formula; space group; functional; E_g (r2SCAN, no SOC) [eV]
K2NaAlI4; P2/m, No. 10; ML-r2SCAN meta-GGA; 3.18
Si14H22S8O12; P-1; ML-r2SCAN meta-GGA; 4.25
Rb2KNp3O12; P21/m; ML-r2SCAN meta-GGA; 1.22
Ca5SnBr12; C2/m, No. 12; ML-r2SCAN meta-GGA; 3.66
C14H12F2MnO6; P2_1/c, No. 14; ML-r2SCAN meta-GGA; 2.19
K2Fe3I9; Pmma, No. 51; ML-r2SCAN meta-GGA; 0.80
Ba3Nb3N7; P2/c, No. 13; ML-r2SCAN meta-GGA; 2.08
Ba2Ag8Se7; Pmn2_1, No. 31; ML-r2SCAN meta-GGA; 0.74
C8H8F6N2O4Se2; Cc, No. 9; ML-r2SCAN meta-GGA; 3.97
SnHSBr; R3m, No. 160; ML-r2SCAN meta-GGA; 2.04
Li3CuO2F2; C2/m; ML-r2SCAN meta-GGA; 1.17
NaH2AsO4; P-1, No. 2; ML-r2SCAN meta-GGA; 4.67
RbMg4As3; P4/mmm, No. 123; ML-r2SCAN meta-GGA; 1.62
K8CeU3Cu8Te16; C2/m, No. 12; ML-r2SCAN meta-GGA; 0.36
BiSnF7; P2_1, No. 4; ML-r2SCAN meta-GGA; 4.78
Ti2Ag20Pt3O20; P4_2/n, No. 86; ML-r2SCAN meta-GGA; 0.63
Sr4Rh2GeO9; P321, No. 150; ML-r2SCAN meta-GGA; 2.26
Ca2LiLaSe4; P2/m, No. 10; ML-r2SCAN meta-GGA; 1.77
CsBr(ClO3)4; C2; ML-r2SCAN meta-GGA; 3.59
SrMg2F6; C2/m; ML-r2SCAN meta-GGA; 7.57
Rb2ZrGe2O6(OH)2; P-1, No. 2; ML-r2SCAN meta-GGA; 4.63
Ca4TiO6; R-3c, No. 167; ML-r2SCAN meta-GGA; 3.64
K2CdO2; P4_32_12, No. 96; ML-r2SCAN meta-GGA; 1.77
Sr2VO4Cl; Pbcm, No. 57; ML-r2SCAN meta-GGA; 4.17